Machine-learning estimates, not calculations

## P63/mmc Re(0001) on Fm-3m Au(111)
estimated r2SCAN+rVV10 results
work of separation: 3.3 J m⁻²

## YSi (001) with a Cr2AlC (0001) overlayer
estimated r2SCAN+rVV10 results
work of separation: 3.2 J m⁻²

## Au (111) with a NbRu (111) overlayer
estimated r2SCAN+rVV10 results
work of separation: 3.5 J m⁻²

## ZnRh2O4 (111) with a Nb2C (011) overlayer
estimated r2SCAN+rVV10 results
remark: this method failed a lab check: work of separation
work of separation: 3.5 J m⁻²

## R-3m NaHF2(01-12) on Pnnm FeP2(001)
estimated r2SCAN+rVV10 results
work of separation: 0.7 J m⁻²

## F-43m GaAs(110) on Fm-3m SrCl2(110)
estimated r2SCAN+rVV10 results
work of separation: 0.4 J m⁻²

## AgCd2GaS4 (010) with an Ag2BaGeS4 (100) overlayer
estimated r2SCAN+rVV10 results
work of separation: 0.6 J m⁻²

## P4/mmm CoPt(001) on C2/c BiVO4(010)
estimated r2SCAN+rVV10 results
remark: this method failed a lab check: work of separation
work of separation: 1.7 J m⁻²

## Ge2Sb2Te5 (0001) with a tetragonal ZrO2 (100) overlayer
estimated r2SCAN+rVV10 results
work of separation: 0.5 J m⁻²

## Rh(111) on GaPO4(01−12) (berlinite structure)
estimated r2SCAN+rVV10 results
remark: this method failed a lab check: a work of adhesion's change between two substrates
work of separation: 1.2 J m⁻²

## AgInSe2 (101) with a PtGe (011) overlayer
estimated r2SCAN+rVV10 results
remark: this method failed a lab check: work of separation
work of separation: 1 J m⁻²

## P63/mmc Zr2InN(0001) on R-3c Ti2O3(0001)
estimated r2SCAN+rVV10 results
work of separation: 2.1 J m⁻²